Values estimated by a neural network (not simulated directly)

With ML-GGA-PBEsol, we obtain for tetragonal MoScW<sub>2</sub> (P4/nmm) a predicted band gap of 0.00 eV.
Calculations on P/Nb site exchange in rhombohedral CrIrNbP (R3) (charge: 0) with ML-r²SCAN yield an energy cost of swapping two nearby atoms of 2.77 eV.